ML-r²SCAN+rVV10 predicts that a (101)-oriented surface of tetragonal Zr<sub>11</sub>Sn<sub>3</sub>Mg<sub>4</sub>As<sub>2</sub>Te<sub>10</sub> (space group I-4m2) has a surface energy of 1.05 J/m2.

ML-r²SCAN+rVV10 predicts that cubic GaSb (110) deposited on ScMgSb (110) (F-43m) (remark: this method failed a lab check) has a work of separation of 1.43 J/m².

ML-HSE06 predicts that hexagonal Mg<sub>3</sub>AlMo<sub>4</sub>Sc<sub>8</sub> (space group P6<sub>3</sub>/mmc) has an estimated band gap of 0.00 eV.

ML-r²SCAN+rVV10 with HSE06 band edges predicts that monolayer ZrSe3 on NiAl(110) (remark: this method failed a lab check) has an electron barrier of 0.23 eV.

ML-r²SCAN+rVV10 with HSE06 band edges predicts that a Fe-site vacancy in orthorhombic KLa<sub>3</sub>FeRh<sub>3</sub>Se<sub>11</sub> (space group Cmc2<sub>1</sub>) (growth conditions giving the lowest defect formation energy) (remark: further charges may be stable) has a formation energy with Fermi level in mid gap of 1.02 eV.

ML-r2SCAN predicts that a dilute Co solute in Al (space group Fm-3m) has a heat of solution from its element of -0.71 eV.

ML-r2SCAN gives a (111)-oriented surface of triclinic Y<sub>4</sub>Hf<sub>3</sub>O<sub>12</sub> (space group P-1) an adsorption energy of O by r2SCAN of 2.22 eV.

ML-r2SCAN gives Ta3Tc on amorphous HfSiO4 with 4.5 O/nm² between them (remark: a learned potential made the glass; this method failed a lab check) an effective work function of 4.38 eV.

ML-r2SCAN gives monoclinic Ca<sub>2</sub>YOsO<sub>6</sub> (space group P2<sub>1</sub>/c) an estimated band gap of 1.06 eV.

ML-r²SCAN+rVV10 predicts that a (0001)-oriented surface of trigonal Ca<sub>2</sub>Al<sub>2</sub>Si<sub>6</sub>C<sub>7</sub>O<sub>3</sub> (space group P-3m1) has a surface energy of 2.08 J/m2.

ML-r²SCAN+rVV10 predicts that amorphous Al37Te31Si19Zn13 oxide (remark: a learned potential made the glass) has a density of 4.08 g/cm³.

ML-r²SCAN+U predicts that La2NiAlO6 (space group C2/m) (remark: without LO-TO splitting) has a top optical phonon of 723 cm-1.

ML-r²SCAN+rVV10 gives triclinic Na<sub>3</sub>SrCa<sub>6</sub>Cl<sub>17</sub> (space group P-1) an estimated band gap of 6.01 eV.

ML-r2SCAN predicts that PF3 (space group P212121) has a mean electron mass of 2.11 m_e.

ML-DD-RSH-CAM with spin-orbit coupling predicts that Cd4SeS3 (space group I-42m) has an estimated band gap of 2.47 eV.

ML-r2SCAN gives In in the Pt matrix (T = 900 K) a free energy of segregation to grain boundaries of -0.15 eV.

ML-r2SCAN predicts that a (001)-oriented surface of tetragonal RbIn<sub>2</sub>OTe<sub>2</sub> (space group P4/mmm) has a work function of 2.01 eV.

ML-r2SCAN predicts that cubic Sr<sub>6</sub>PtO<sub>8</sub> (space group Fm-3m) (calculated at 300 K) has an isotopically pure lattice thermal conductivity of 5.6 W/(m K).

ML-r²SCAN+rVV10 predicts that cubic ScSb (100) deposited on monoclinic Al<sub>2</sub>O<sub>3</sub> (100) (remark: this method failed a lab check) has a work of separation of 0.41 J/m².

ML-r²SCAN+U gives Na3CuO2 (space group P42/mnm) a bulk modulus of 48.6 GPa.

ML-r2SCAN gives Na in the Al matrix (T = 700 K) a free energy of segregation to grain boundaries of -0.77 eV.

ML-r2SCAN gives a (031)-oriented surface of orthorhombic GeS<sub>2</sub>F<sub>12</sub> (space group Pnnm) a surface energy of 0.06 J/m2.

ML-r²SCAN+rVV10 predicts that a (110)-oriented surface of orthorhombic Y<sub>3</sub>InS<sub>6</sub> (space group Pnnm) has a surface energy of 0.90 J/m2.

ML-r²SCAN+rVV10 gives amorphous Si65N29Mg6 oxynitride with 17% N (remark: a learned potential made the glass) a formation energy of -2.30 eV/atom.

ML-r2SCAN predicts that amorphous Te65Ba27Si8 oxide (remark: a learned potential made the glass) has a static dielectric constant of 15.6.

ML-r²SCAN+U gives trigonal PbNiPuO<sub>6</sub> (space group P-31c) a mean electron mass of 5.4 m_e.

ML-r2SCAN predicts that a neutral Al vacancy in Ni5AlSb2 (space group I4/mcm) (Al-rich) has a defect formation energy of 2.03 eV.

ML-r²SCAN with HSE06 band edges predicts that a Mn-on-Ba substitution in tetragonal BaHg<sub>2</sub>O<sub>2</sub>Cl<sub>2</sub> (space group P4/mbm) (remark: further charges may be stable) has a transition level above valence band (0/-1) of 2.88 eV.

ML-r²SCAN with hybrid band edges gives amorphous Ti0.6Hf0.4O2 on monolayer MoTe2 (remark: a learned potential made the glass; this method failed a lab check) an electron barrier of 0.37 eV.

ML-r²SCAN+rVV10 gives amorphous Mg65Hf35 oxynitride with 38% N (remark: a learned potential made the glass) a Young's modulus of 138 GPa.

ML-PBEsol predicts that triclinic TiCuCl<sub>6</sub>O<sub>2</sub> (space group P1) has an energy of formation of -1.14 eV/atom.

ML-r2SCAN predicts that amorphous Sn59Zn21Zr13W7 oxide (remark: a learned potential made the glass) has a static dielectric constant of 15.8.